Surrogate-model predictions

3C-SiC, substitutional Ni on the C sublattice diffusing with a C vacancy in the 0 charge state by estimated r2SCAN → migration barrier 5.06 eV